We used a machine-learned model to estimate what the named method would give for every value below; these are not calculations or measurements. Some random noise has been added.

We report the ML-predicted DFT (r2SCAN) relaxed interfacial work of separation for Os (0001) deposited over 8.5 chromium atoms per square nanometre on β-gallia-type Ga2O3 (100) (remark: not checked against measurements) as 2.2 J/m2.
The predicted segregation energy (minimum dopant energy over interface sites minus its energy within the semiconductor) for tungsten at an interstitial site at the junction of V3Si and Si (110) (remark: an idealized interface), using ML-predicted DFT (r2SCAN), is -2.7 eV.
Q: What is the ML-predicted DFT (r2SCAN) work of separation (relaxed, with the impurity staying on whichever surface gives the lower energy) for a film of Pd (001) on β-silicon nitride-type Si3N4 (0001) with an amount of hydrogen equivalent to 2/3 ML at the interface (remark: not checked against measurements)? A: 1.44 J/m2.
ML-predicted hybrid DFT (HSE06) | Mn in an interstitial position complexed with F in an interstitial position in rhombohedral LaAlO₃ | binding energy (positive if they attract) (between neutral defects) | 4.15 eV
Applied to the Ni (001)-on-Y2SiO5 (001) interface carrying 1.2e15 zirconium atoms per square centimetre (remark: this method failed a lab check: a work of adhesion's change between two substrates), ML-predicted r2SCAN+rVV10 gives the impurity-modified work of separation as 2.0 J/m2.
The value we adopt for the ML-predicted r2SCAN+rVV10 work of separation of Al3Sc (111) on CaF2 (111) with boron at a dose of 9.0e14 cm^-2 trapped beneath the film (remark: this method failed a lab check: a work of adhesion's change between two substrates) is 0.6 J/m2.
At the ML-predicted hybrid DFT (HSE06) level, the E_bind (positive means attraction) for neutral defects for a vacancy–Ge defect pair (V_Ti–Ge_Ti) in anatase (TiO2) is 0.0 eV.
